Machine-learning estimates, not calculations

ML-r2SCAN+rVV10 gives TiN(001) on V-ended V3Si(111) (A15 structure) (remark: this method has passed no lab check, and failed one on pairs that react) a work of separation of 2.99 J/m2. ML-r2SCAN+rVV10 predicts that Pnma Pt2Ge3(100) on Fddd TiGe2(111) has a work of separation of 2.27 J/m2. ML-r2SCAN+rVV10 predicts that CaCl2 (010) on top of Al2Ge2O7 (11-1) has a work of separation of 0.57 J/m2. ML-r2SCAN+rVV10 gives CaGeN2 (001) on top of Cu2ZnSnS4 (100) a work of separation of 1.57 J/m2. ML-r2SCAN+rVV10 gives PtGe2 (110) on top of Ba3TiS5 (001) (remark: this method failed a lab check: work of separation) a work of separation of 0.95 J/m2. ML-r2SCAN+rVV10 gives AlB2 (10-11) on top of Cr (110) a work of separation of 4.43 J/m2. ML-r2SCAN+rVV10 predicts that TiSb2 (101) on top of Y2BiO2 (103) has a work of separation of 1.03 J/m2. ML-r2SCAN+rVV10 predicts that body-centered cubic W (111) on top of CoSi2 (110) has a work of separation of 4.41 J/m2. ML-r2SCAN+rVV10 gives Fm-3m MgSe(100) on P4/nmm ThOTe(001) a work of separation of 0.25 J/m2. ML-r2SCAN+rVV10 gives C2/m Ta2Te3(20-1) on I4/mcm Hf2Ge(112) a work of separation of 1.35 J/m2. ML-r2SCAN+rVV10 predicts that LaGa2 (10-12) on top of LaRu2 (100) has a work of separation of 2.61 J/m2. ML-r2SCAN+rVV10 predicts that Hf3Te2 (001) on top of Ba2Nb5O9 (001) has a work of separation of 0.79 J/m2. ML-r2SCAN+rVV10 predicts that TaC (100) on top of Zr (0001) has a work of separation of 3.51 J/m2. ML-r2SCAN+rVV10 predicts that YCo5 (0001) on top of CsAu (110) (remark: this method failed a lab check: work of separation) has a work of separation of 1.49 J/m2. ML-r2SCAN+rVV10 gives a film of Rh (111) on C-terminated Ti3AlC (001) (remark: this method has passed no lab check, and failed one on pairs that react) a work of separation of 4.66 J/m2. ML-r2SCAN+rVV10 gives KErS2 (0001) on top of Na2Se (110) a work of separation of 0.3 J/m2.